Estimated by a model fitted to DFT

With ML-HSE06, we obtain for the chlorine interstitial paired with a nitrogen self-interstitial in sinoite (Si2N2O) an Eb (Fermi energy at the valence band edge, positive = bound) of 0.01 eV. With ML-r2SCAN, we obtain for Ba_i diffusion in tetragonal ZrO2 [P42/nmc] (doubly positive) a migration barrier of 1.93 eV. Calculations on gallium at the boron position paired with lithium at the boron position in hexagonal BN with ML-HSE06 (remark: shallow levels aren't counted) yield a (+/0) donor level above the valence band of 0.71 eV. Calculations on carbon at the oxygen position paired with phosphorus at the germanium position in α-quartz GeO2 [P3121] with surrogate HSE06 yield an Eb (C_O′ + P_Ge• ⇌ (C_O–P_Ge)×, positive = bound) of 1.58 eV.